Estimated by a model fitted to DFT

1. 4H-SiC (P63mc), Sc replacing a Si atom paired with a N interstitial: ML-HSE06 binding energy with the Fermi level at the valence band's top 1.35 eV
2. cubic InP (F-43m), single P vacancy as a nearest neighbour of one Cr atom in an interstitial position: ML-estimated HSE06 binding energy when E_F lies at the valence band's top -0.35 eV
3. MgO (Fm-3m), Lu on the Mg site next to a Re atom occupying a Mg site: ML-estimated HSE06 Fermi-level-dependent binding energy at mid-gap -0.5 eV
4. hexagonal BN, Ti_B-Fe_i complex: ML-predicted HSE06 binding energy with the Fermi level at the valence band's top -1.13 eV
5. monoclinic ZrO2, single N interstitial and C substituting for O side by side: ML-HSE06 fixed-charge binding energy (q = +7) -0.15 eV
6. orthorhombic Si2N2O, As-on-Si substitution immediately neighbouring Y occupying one Si site: ML-predicted HSE06 fixed-charge binding energy (q = -2) -0.27 eV
7. zinc-blende GaAs (F-43m), interstitial H next to interstitial Li: ML-predicted HSE06 neutral binding energy 1.69 eV
8. α-Al2O3, Ag_Al-Mg_Al pair: ML-estimated HSE06 binding energy with the Fermi level at the conduction band's bottom -0.84 eV